In0.125Al0.875P/GaP0.625Sb0.375 on In0.125Al0.875P(001) was studied in ML-HSE06 + spin-orbit coupling (remark: this method failed a lab check), where its hole barrier from In0.125Al0.875P into GaP0.625Sb0.375 equals -1.47 eV.
the junction between InxGa1−xAs (x = 0.6875) and In0.3125Al0.6875As0.9375P0.0625 grown on InP(001) was studied in ML-HSE06 + spin-orbit coupling (remark: this method failed a lab check), where its hole barrier from In0.6875Ga0.3125As into In0.3125Al0.6875As0.9375P0.0625 equals 0.34 eV.
the junction between AlxGa1−xSb (x = 0.125) and GaSb grown on InP(001) was studied in ML-HSE06 + spin-orbit coupling (remark: this method failed a lab check), where its hole barrier from Al0.125Ga0.875Sb into GaSb equals -0.05 eV.
Within ML-HSE06 + spin-orbit coupling, GaAs/In0.5Al0.125Ga0.375As0.25P0.75 on InAs(001) (remark: this method failed a lab check) is found to have a hole barrier from GaAs into In0.5Al0.125Ga0.375As0.25P0.75 of 0.38 eV.